ML-r²SCAN and PBEsol+U gives Rb2Ag3Rh3S12 (Cc) an optical anisotropy Δn of 0.375.
ML-r2SCAN gives monoclinic SrAlIn2BO7 (P21/c, monoclinic) an optical anisotropy Δn of 0.048.